A fitted model's guesses for materials that may not exist (not calculations)

## Er2MgSi4Ge9P8 [#160]
ML-r2SCAN meta-GGA results
remark: 4f levels left out
predicted band gap: 0.22 eV

## WCr2Pt9 [#123]
ML-r2SCAN meta-GGA results
bare plasma frequency ωpl: 3.66 eV

## Mg3Ta2N4 [C2/m]
ML-r2SCAN meta-GGA results
ΔHf: -1.14 eV/atom

## junction between AlP0.125As0.875 and GaAs, strained to Al0.4375Ga0.5625As (001)
ML-HSE06+SOC results
remark: this method failed a lab check
ΔEv (AlAs0.875P0.125 relative to GaAs): -0.64 eV

## BaSbS2F [P-1]
ML-r2SCAN meta-GGA results
high-frequency dielectric constant ε∞ (r2SCAN): 5.16

## Au2O3(100) covered by BaMg2P2(0001)
ML-r2SCAN+rVV10 with HSE06 band edges results
ΔEv (BaMg2P2 relative to Au2O3): 0.69 eV

## Rb2Ra3SiSbSe3 [P21/c]
ML-GW (G0W0@r2SCAN) results
predicted band gap: 1.82 eV

## Tl2CuB6O11 [#2]
ML-r2SCAN meta-GGA results
me*: 31 m_e

## Y3IrSb2Mg3 [#63]
ML-r2SCAN meta-GGA results
bulk resistivity at room temperature: 61 micro-ohm cm

## largely disordered SiZr on amorphous HfSiO4
ML-r2SCAN meta-GGA results
remark: a learned potential made the glass
ideal work of separation with unrelaxed surfaces: 1.64 J/m^2

## LiSeH [#54], (101) surface plane
ML-r2SCAN+rVV10 results
ionization energy: 5.50 eV

## K5Nd2(SO4)6·H2O [#9]
ML-r2SCAN+U results
ΔHf: -2.10 eV/atom

## Sc4AgZn2Al [R-3m], (11-20) surface
ML-r2SCAN meta-GGA results
work function: 3.92 eV

## ReSi on a diamond(110) substrate
ML-r2SCAN meta-GGA results
specific interfacial energy: 4.02 J/m^2

## a-(Y2O3)0.6(Ta2O5)0.34(Al2O3)0.06
ML-r2SCAN+rVV10 results
remark: a learned potential made the glass
formation energy: -3.57 eV/atom

## interface between a-Dy0.7La0.3O0.91N0.39 and GaN
ML-r2SCAN with hybrid band edges results
remark: a learned potential made the glass; this method failed a lab check; 4f levels left out
ΔEc (Dy0.7La0.3O0.91N0.39 relative to GaN): 0.76 eV

## amorphous Ge25As23S45Se7
ML-r2SCAN meta-GGA results
remark: a learned potential made the glass
static k value: 9.2

## CuMg2GaS4 [I-42m], (001) surface, from the bulk band edges
ML-HSE06 hybrid DFT results
ionization energy: 7.05 eV

## SrIn2AsP [#186]
ML-r2SCAN+rVV10 results
ΔHf: -0.77 eV/atom

## Sr2Ge3In2 [#12]
ML-r2SCAN meta-GGA results
ΔHf: -0.44 eV/atom

## Ti3Fe2In3 [#189]
ML-r2SCAN meta-GGA results
modulus of rigidity: 61 GPa

## YIn on a ZnS(110) substrate
ML-r2SCAN with HSE06 band edges results
remark: this method failed a lab check
n-type barrier height: 0.86 eV

## a-(ZrO2)0.527(Al2O3)0.198(HfO2)0.275
ML-r2SCAN meta-GGA results
remark: a learned potential made the glass
static k value: 18.0

## Au(001) on Nb2O5(110) (B-type pentoxide structure)
ML-r2SCAN+rVV10 results
remark: this method failed a lab check
reversible work per unit area to separate the interface into two free surfaces: 0.72 J/m^2

## Zn3Ni4Pd18Pt2 [P-42m]
ML-r2SCAN meta-GGA results
bare plasma frequency ωpl: 3.87 eV

## tricalcium tungstate [#12], (11-2) surface plane
ML-r2SCAN meta-GGA results
ionization energy: 5.65 eV

## Cs4MgCu2I4Cl4 [#147]
ML-r2SCAN+rVV10 results
modulus of rigidity: 8.1 GPa

## Mg2Mn3O8 [Cm]
ML-r2SCAN meta-GGA results
κL (avg., isotopically pure, 300 K, r2SCAN-BTE): 20.1 W/(m·K)

## BiTiF7 [#4]
ML-r2SCAN meta-GGA results
me*: 7.2 m_e

## LaMgSiPS6 [#146]
ML-r2SCAN+rVV10 results
remark: without LO-TO splitting
highest Γ-point phonon frequency: 607 cm⁻¹

## Rb24VCd8N7O40 [#4]
ML-r2SCAN meta-GGA results
modulus of rigidity: 10.9 GPa

## Y6ZrN6F2 [R-3m]
ML-r2SCAN meta-GGA results
modulus of rigidity: 97 GPa